Estimated by a model fitted to DFT

When the Cd(0001)/CuAl2-structured Ta2Si(101) interface is calculated with ML-predicted r2SCAN+rVV10 (remark: this method has passed no lab check, and failed one on pairs that react), the reversible work per unit area to separate the interface into two free surfaces is 2.1 J m⁻².

We ran ML-predicted r2SCAN+rVV10 on a Tl(10-10)/Cu(100) junction and found that its work per unit area to separate the interface into two free surfaces is 1.8 J m⁻².

We ran ML-predicted r2SCAN+rVV10 on a Pd(111)/LaCuO3(01-12) junction and found that its work per unit area to separate the interface into two free surfaces is 2.4 J m⁻².

We ran ML-predicted r2SCAN+rVV10 on I4/mcm W2B(001) on Fm-3m Cu(110) and found that its work per unit area to separate the interface into two free surfaces is 4.2 J m⁻².

We ran ML-predicted r2SCAN+rVV10 on a ZnTe(110)/MgS(100) junction and found that its work per unit area to separate the interface into two free surfaces is 0.2 J m⁻².

We ran ML-predicted r2SCAN+rVV10 on a V2AlC(0001)/ZrTe(11-20) junction and found that its work per unit area to separate the interface into two free surfaces is 2.9 J m⁻².

When a Bi(0001)/TmMg(110) junction is calculated with ML-predicted r2SCAN+rVV10, the work per unit area to separate the interface into two free surfaces is 1.5 J m⁻².

When an Ir2Si(010)/Ho2O3(110) junction is calculated with ML-predicted r2SCAN+rVV10 (remark: this method failed a lab check: work of separation), the work per unit area to separate the interface into two free surfaces is 1.7 J m⁻².

When a LiTl(110)/TiGe2(111) junction is calculated with ML-predicted r2SCAN+rVV10, the work per unit area to separate the interface into two free surfaces is 1.2 J m⁻².

When an Yb(100)/Cr2AlC(0001) junction is calculated with ML-predicted r2SCAN+rVV10, the work per unit area to separate the interface into two free surfaces is 2.4 J m⁻².

We ran ML-predicted r2SCAN+rVV10 on I4/mcm Co2B(211) on P4/mbm RbAlF4(001) (remark: this method failed a lab check: work of separation) and found that its work per unit area to separate the interface into two free surfaces is 0.2 J m⁻².

We ran ML-predicted r2SCAN+rVV10 on a PaAs(100)/NbSe2(0001) junction and found that its work per unit area to separate the interface into two free surfaces is 1.6 J m⁻².

When Pm-3m BaMoO3(100) on F-43m AgI(100) is calculated with ML-predicted r2SCAN+rVV10 (remark: this method failed a lab check: work of separation), the work per unit area to separate the interface into two free surfaces is 0.8 J m⁻².

We ran ML-predicted r2SCAN+rVV10 on a BAsO4(100)/hexagonal CdSe(10-10) junction and found that its work per unit area to separate the interface into two free surfaces is 0.5 J m⁻².

We ran ML-predicted r2SCAN+rVV10 on a MnF2(100)/Si(110) junction and found that its work per unit area to separate the interface into two free surfaces is 1.4 J m⁻².

When a Rh(110)/cubic GaN(110) junction is calculated with ML-predicted r2SCAN+rVV10 (remark: this method failed a lab check: work of separation), the work per unit area to separate the interface into two free surfaces is 2.7 J m⁻².

We ran ML-predicted r2SCAN+rVV10 on a MnSb(10-10)/Cu2GeTe3(010) junction and found that its work per unit area to separate the interface into two free surfaces is 1.2 J m⁻².

We ran ML-predicted r2SCAN+rVV10 on P63/mmc Cd(10-11) on P6/mmm BaAg5(11-21) and found that its work per unit area to separate the interface into two free surfaces is 1.7 J m⁻².

When Im-3m K(110) on I-43d Sc4C3(110) is calculated with ML-predicted r2SCAN+rVV10 (remark: this method failed a lab check: work of separation), the work per unit area to separate the interface into two free surfaces is 0.8 J m⁻².

When a LiGa(100)/ScPt3(100) junction is calculated with ML-predicted r2SCAN+rVV10, the work per unit area to separate the interface into two free surfaces is 3.7 J m⁻².

We ran ML-predicted r2SCAN+rVV10 on Im-3m Nb(110) on P21/c MoO2(100) and found that its work per unit area to separate the interface into two free surfaces is 3.2 J m⁻².

When a W2C(010)/ScNbO4(010) junction is calculated with ML-predicted r2SCAN+rVV10 (remark: this method failed a lab check: work of separation), the work per unit area to separate the interface into two free surfaces is 2.8 J m⁻².

We ran ML-predicted r2SCAN+rVV10 on a NiSb2(010)/CaNb2O6(010) junction (remark: this method failed a lab check: work of separation) and found that its work per unit area to separate the interface into two free surfaces is 0.5 J m⁻².

When a Ru(0001)/PrB6(111) junction is calculated with ML-predicted r2SCAN+rVV10, the work per unit area to separate the interface into two free surfaces is 3.2 J m⁻².